Estimates for ideal, clean interfaces

surrogate r2SCAN+rVV10 gives silicon carbide (100) (F-43m)/orthorhombic Ba₂ZnAs₂(010) a work of separation of 2 J/m².

surrogate r2SCAN+rVV10 gives hexagonal cobalt(10-10)/hexagonal dihafnium sulfide (10-10) a work of separation of 3.6 J/m².

surrogate r2SCAN+rVV10 gives hexagonal LaCu₂(10-11)/monoclinic lanthanum tantalate (100) (remark: this method failed a lab check: work of separation) a work of separation of 1.3 J/m².

surrogate r2SCAN+rVV10 gives orthorhombic scandium digermanide (021)/body-centered tetragonal indium(001) a work of separation of 1.4 J/m².

surrogate r2SCAN+rVV10 predicts that Cmcm TlI(001) on P-3m1 SnS2(0001) has a work of separation of 0.3 J/m².

surrogate r2SCAN+rVV10 gives rhombohedral B₁₃C₂(01-12)/fcc palladium(111) a work of separation of 4.2 J/m².

surrogate r2SCAN+rVV10 gives tetragonal Sr₂Nb₅O₉(001)/monoclinic bismuth oxide (010) (remark: this method failed a lab check: work of separation) a work of separation of 0.8 J/m².

surrogate r2SCAN+rVV10 gives tetragonal copper dialuminide (110)/1T-PtTe₂(0001) a work of separation of 0.9 J/m².

surrogate r2SCAN+rVV10 gives antifluorite dirhodium phosphide (111)/cubic yttrium nitride (100) (remark: this method failed a lab check: work of separation) a work of separation of 1.9 J/m².

surrogate r2SCAN+rVV10 gives WC-type zirconium monotelluride (10-10)/cubic LaCd(110) a work of separation of 1.4 J/m².

surrogate r2SCAN+rVV10 gives C2/m Gd3BiO3(100) on P4/nmm NdOCl(001) a work of separation of 0.7 J/m².

surrogate r2SCAN+rVV10 gives cubic NiMnSb(100)/tetragonal cadmium tin phosphide (100) (remark: this method failed a lab check: work of separation) a work of separation of 2.3 J/m².

surrogate r2SCAN+rVV10 gives tetragonal copper indium sulfide (110)/orthorhombic bismuth metasilicate (110) a work of separation of 1 J/m².

surrogate r2SCAN+rVV10 gives orthorhombic Cu₃Sn(021)/bcc chromium(110) a work of separation of 3.3 J/m².

surrogate r2SCAN+rVV10 gives CsCl-type NdCd(100)/tetragonal TiGa₃(112) a work of separation of 2.3 J/m².

surrogate r2SCAN+rVV10 predicts that orthorhombic Cu₃Sn(100)/tetragonal tantalum dioxide (110) has a work of separation of 1.1 J/m².

surrogate r2SCAN+rVV10 predicts that I4/mmm Ca4Bi2O(001) on P-3m1 Pr2O3(0001) has a work of separation of 0.8 J/m².

surrogate r2SCAN+rVV10 gives 1T'-MoTe₂(001)/orthorhombic thorium disulfide (100) (remark: this method failed a lab check: work of separation) a work of separation of 0.3 J/m².

surrogate r2SCAN+rVV10 gives cubic sodium selenide (111)/tetragonal lanthanum copper oxysulfide (102) a work of separation of 0.4 J/m².

surrogate r2SCAN+rVV10 gives Sc(0001) on YF3(001) (β-YF3 structure) (remark: this method failed a lab check: a work of adhesion's change between two substrates) a work of separation of 1.4 J/m².

surrogate r2SCAN+rVV10 predicts that rhombohedral RbDyO₂(10-14)/rhombohedral praseodymium aluminate (11-20) has a work of separation of 1.2 J/m².

surrogate r2SCAN+rVV10 gives tetragonal Zr₂Ni(101)/orthorhombic yttrium fluoride (010) (remark: this method failed a lab check: work of separation) a work of separation of 1 J/m².

surrogate r2SCAN+rVV10 gives antiperovskite Ti₃AlN(100)/spinel zinc chromite (100) (remark: this method failed a lab check: work of separation) a work of separation of 3.9 J/m².

surrogate r2SCAN+rVV10 predicts that titanium dioxide (100) (P4₂/mnm)/rhombohedral RbLaSe₂(10-14) has a work of separation of 0.6 J/m².

surrogate r2SCAN+rVV10 predicts that P42/mnm MoO2(100) on Cmcm ZrSi2(010) has a work of separation of 2.5 J/m².

surrogate r2SCAN+rVV10 gives monoclinic arsenic telluride (100)/PbFCl-type lanthanum fluorosulfide (001) a work of separation of 0.3 J/m².

surrogate r2SCAN+rVV10 gives F-43m ErAuSn(110) on R-3c AlF3(10-14) a work of separation of 1.2 J/m².

surrogate r2SCAN+rVV10 predicts that orthorhombic platinum digermanide (101)/orthorhombic chrome carbide (001) has a work of separation of 3.4 J/m².

surrogate r2SCAN+rVV10 predicts that hexagonal magnesium(10-11)/α-Ga(001) has a work of separation of 1.5 J/m².

surrogate r2SCAN+rVV10 predicts that cubic scandium trialuminide (111)/perovskite Ti₃AlC(111) has a work of separation of 3.9 J/m².

surrogate r2SCAN+rVV10 gives delafossite PtCoO₂(01-12)/monoclinic molybdenum dioxide (010) a work of separation of 1 J/m².

surrogate r2SCAN+rVV10 predicts that B2 HoRh(100)/tetragonal diiron boride (001) has a work of separation of 4.4 J/m².